Surrogate-model predictions

surrogate HSE gives the C_N–W_Ga pair in wurtzite gallium(III) nitride (P6_3mc, #186) a binding energy (positive if they attract) (C_N(-1) + W_Ga(+1) → C_N–W_Ga(0)) of 1.04 eV.
ML-predicted HSE predicts that C on O's site next to Ga on La's site in hexagonal La2O3 (P-3m1) (remark: shallow levels aren't counted) has a transition level above valence band (+6/+4) of 2.27 eV.
ML-HSE predicts that the La_Cd–Ta_Cd pair in zincblende cadmium(II) telluride has a binding energy (positive if they attract) (Fermi level at mid-gap) of -0.16 eV.
ML-predicted HSE predicts that the B_Si–Be_Si pair in 3C-carborundum (F-43m, #216) has a binding energy (positive if they attract) (Fermi level at the valence band's top) of 0.62 eV.